A fitted model's guesses for real and hypothetical materials.

monoclinic TiBa2O4 by ML-r2SCAN shifted to the HSE06 gap -> birefringence Δn at long wavelengths 0.04
orthorhombic Mn2AlGe (manganese aluminum germanide) (Pmma) by ML-r²SCAN -> net magnetic moment μ 0.00 μB/atom
rhombohedral VFe4Co3 intermetallic (R-3m) by ML-r²SCAN -> spin-wave bandwidth 850 meV
monoclinic AgSc2O6P (P21) by ML-r2SCAN+rVV10 -> net magnetic moment μ 0.00 μB/atom
cubic Cs2KErCl6 (cesium potassium erbium chloride) (Fm-3m) by ML-r2SCAN+rVV10 shifted to the HSE06 gap -> α_direct at λ = 589 nm 0 per μm
cubic Si3N4 (Fd-3m), H at an interstitial site (H_i), in the growth that favours it most by ML-r2SCAN with HSE06 band edges (remark: further charges may be stable) -> E_f(q = -1, EF = E_VBM) 6.7 eV
rhombohedral Zn2SbAl4 (R-3m) by ML-r²SCAN -> small-sphere absorption in water over the 700–1350 nm range 1.1 μm²/μm³
Na3Mg2RuO6 (C2/m) by ML-r2SCAN shifted to the HSE06 gap -> estimated onset–gap separation (E_onset − E_gap) 0.11 eV
trigonal In2CF2 (P-3m1) by ML-r²SCAN -> polaron-renormalized electron effective mass 0.32 m₀
La2NiIn2 (C2/m) by ML-r²SCAN -> maximum ρλ over the transport axes 40 ×10⁻¹⁶ Ω m²
MnBi2TbS8 (P2/m) by ML-r²SCAN -> minimum plasma energy ħω_p 0.8 eV
orthorhombic HfZrCo intermetallic (Imma) by ML-r²SCAN -> vm 2.5 km/s
monoclinic Cu4NpHf2Li6O14 (Cc) by ML-r²SCAN -> universal anisotropy factor AU 0.6
orthorhombic Sc3Ge2Sb (Immm) by ML-r2SCAN+rVV10 -> interband contribution to ε2 at 1.25 eV 19
rhombohedral NbSnScNi9 intermetallic (R3m) by ML-r²SCAN -> Young modulus 228 GPa
Al8ZnIn4BiTeP11 (P-1) by ML-r²SCAN -> estimated change in band gap per unit volumetric strain -0.3 eV
Ag3Sn18Pd2Au (R-3) by ML-r²SCAN -> 633 nm reflectance 78 %
CaHg2Ge2F10 (I-4) by ML-r²SCAN -> mean atomic volume 16 Å³/atom
trigonal OY2 (P-3m1) by ML-r²SCAN -> real dielectric function ε1(633 nm) 1
monoclinic Ag2CeBr6 (silver cerium bromide) (C2/m) by ML-r2SCAN+rVV10 shifted to the HSE06 gap -> real part of the refractive index for E ∥ c at 589 nm 2.5
monoclinic BiFe4SbBr8F8 (C2/m) by ML-r2SCAN+U+rVV10 -> c-axis hole effective mass 10 m₀
tetragonal Lu3PdCo2 intermetallic (P4/mmm) by ML-r²SCAN -> Fermi-level spin polarization magnitude 22 %
monoclinic Ni3P2O8 (P21/c), at 300 K by ML-r2SCAN+U -> anharmonic phonon linewidth as a percentage of phonon frequency (weighted by heat capacity) 1.3
tetragonal Nb4VFe5 intermetallic (P4/mmm) by ML-r²SCAN -> 633 nm reflectance 55 %